Estimates, from a fitted model

# ML-estimated heat conductivity [W/mK]; ML-estimated volume per atom [Å³]
ZrZnN2 7.4, 12.35
BaCrO2 2.91, 15.82
terbium lanthanum bromide Tb0.96La0.04Br3 0.69, 31.5
calcium zinc sulfide Ca2ZnS3 2.51, 21.8
monoclinic Zr-Pt compound Zr2Pt3 (#12) 8.8, 17.59
beryllium cadmium telluride Be0.08Cd0.92Te 2.15, 32.3
Mg8SiSn3 3.84, 24.6
barium praseodymium selenide BaPr2Se4 1.05, 28.6